Machine-learning estimates, not calculations

formula	method	remark	result
cubic MgS(100)/cubic ZrO2(111) interface	ML-predicted r²SCAN+rVV10	-	work per unit area to separate the interface into two free surfaces 0.56 J/m2
P63mc MoN(11-20) on Cmc21 Zn2PN3(100)	ML-predicted r²SCAN+rVV10	this method failed a lab check: work of separation	work per unit area to separate the interface into two free surfaces 2.21 J/m2
rhombohedral NaRhO2(10-14)/PbFCl-type CaHBr(001) interface	ML-predicted r²SCAN+rVV10	-	work per unit area to separate the interface into two free surfaces 0.35 J/m2
bcc V(100)/cubic Fe3O4(100) interface	ML-predicted r²SCAN+rVV10	-	work per unit area to separate the interface into two free surfaces 4.34 J/m2
HfO2(001) [Pbca]/tetragonal ZrO2(100) interface	ML-predicted r²SCAN+rVV10	-	work per unit area to separate the interface into two free surfaces 2.12 J/m2
scheelite-type ZrGeO4(112)/β-Zr2N2S(0001) interface	ML-predicted r²SCAN+rVV10	-	work per unit area to separate the interface into two free surfaces 2.72 J/m2
P4132 Ta3Al2C(100) on P4/mmm K2PtCl4(001)	ML-predicted r²SCAN+rVV10	this method failed a lab check: work of separation	work per unit area to separate the interface into two free surfaces 1.8 J/m2
cubic LaRh2(100)/rhombohedral Bi2Te3(0001) interface	ML-predicted r²SCAN+rVV10	this method failed a lab check: work of separation	work per unit area to separate the interface into two free surfaces 2.13 J/m2
Pnma Ca2Si(100) on Fm-3m CaSe(100)	ML-predicted r²SCAN+rVV10	-	work per unit area to separate the interface into two free surfaces 0.71 J/m2
Cmcm TiSi2(001) on P-3m1 Nd2O2S(0001)	ML-predicted r²SCAN+rVV10	this method failed a lab check: work of separation	work per unit area to separate the interface into two free surfaces 1.2 J/m2
tetragonal TiAl3(001)/CsCl-type LiTl(110) interface	ML-predicted r²SCAN+rVV10	-	work per unit area to separate the interface into two free surfaces 1.96 J/m2
cubic ZrC(100)/tetragonal BaHI(001) interface	ML-predicted r²SCAN+rVV10	this method failed a lab check: work of separation	work per unit area to separate the interface into two free surfaces 0.36 J/m2
Pnnm CrB4(001) on Pnma SrCaSi(001)	ML-predicted r²SCAN+rVV10	this method failed a lab check: work of separation	work per unit area to separate the interface into two free surfaces 2.22 J/m2
Pt(001) on TiO2(101) (anatase structure)	ML-predicted r²SCAN+rVV10	this method failed a lab check: a work of adhesion's change between two substrates	reversible work per unit area to separate the interface into two free surfaces 0.92 J/m2
Ni(001)/tetragonal zirconia-structured ZrO2(001) stack	ML-predicted r²SCAN+rVV10	this method failed a lab check: a work of adhesion's change between two substrates	reversible work per unit area to separate the interface into two free surfaces 1.71 J/m2
Zn(0001)/PtSi(011) stack	ML-predicted r²SCAN+rVV10	this method has passed no lab check, and failed one on pairs that react	reversible work per unit area to separate the interface into two free surfaces 1.68 J/m2